This document contains no calculations or measurements, only machine-learned estimates of what each named method would give. Some random noise has been added.

The ML-predicted r2SCAN value of the segregation energy (energy change on moving the dopant from inside the semiconductor to its most stable interface site) for the amorphous Ta0.8B0.2O2.3/Si3Ge(001) heterointerface hosting a single Te atom replacing Si (remark: an idealized interface; a learned potential made the glass) is -1.08 eV.
For Pt at an interstitial site at the TiSi2 (C54)/Ge(001) interface (remark: an idealized interface), the segregation energy (minimum dopant energy over interface sites minus its energy within the semiconductor) expected from ML-predicted r2SCAN is -3.15 eV.
The segregation energy per atom (most stable interface position minus a position inside the semiconductor) for a substitutional As atom at the interface that Si(110) forms with NiP (relaxed from COD 1537574) (remark: an idealized interface), according to ML-predicted r2SCAN, is -0.6 eV.
Result for the Mo_i defect at the interface of Si(001) with an overlayer of amorphous Al2Hf2O7 (remark: an idealized interface; a learned potential made the glass), ML-predicted r2SCAN level, minimum segregation energy (interface minus semiconductor interior, at the most favourable site): 0.1 eV.
The ML-predicted r2SCAN functional places the minimum segregation energy (interface minus semiconductor interior, at the most favourable site) for a single Se atom replacing Si at the boundary between Si(001) and a film of amorphous La2O3 (remark: an idealized interface; a learned potential made the glass) at about -0.84 eV.
The value we adopt for the ML-predicted r2SCAN segregation energy (final minus initial energy as the dopant leaves the semiconductor interior for the best interface site) of the S_Si substitutional defect at the plane of contact between Ti2In5 and SiGe(001) (remark: an idealized interface) is -3.26 eV.
Note that the ML-predicted r2SCAN interface segregation energy for the Y (hcp)/Ge(001) interface with Fe at an interstitial site (remark: an idealized interface) is -2.5 eV.
